Machine-learning estimates, not calculations

| Crystal | Method | Remark | Work of separation [J/m²] |
|---|---|---|---|
| Mg(0001)–SnO2-ended cubic perovskite-type BaSnO3(001) interface | estimated r2SCAN+rVV10 | this method failed a lab check: a work of adhesion's change between two substrates | 2.02 |
| I4/mmm La2BiO2(103) on R-3m RbTmS2(10-14) | estimated r2SCAN+rVV10 | this method failed a lab check: work of separation | 1.18 |
| Pd(100) (Fm-3m)/PbO(100) (Pbcm) | estimated r2SCAN+rVV10 | this method failed a lab check: work of separation | 1.36 |
| IrO2(100) (P42/mnm)/TiO2(101) (P42/mnm) | estimated r2SCAN+rVV10 | this method failed a lab check: work of separation | 2.85 |
| NbRh3(100) (Pm-3m)/Ga2O3(100) (C2/m) | estimated r2SCAN+rVV10 | this method failed a lab check: work of separation | 1.38 |
| Ag(100) (Fm-3m)/Al(100) (Fm-3m) | estimated r2SCAN+rVV10 | - | 2.4 |
| CoSi(100) (P213)/YGe(001) (Cmcm) | estimated r2SCAN+rVV10 | - | 2.27 |
| Ag(111) (Fm-3m)/Zr5Te4(110) (I4/m) | estimated r2SCAN+rVV10 | - | 1.21 |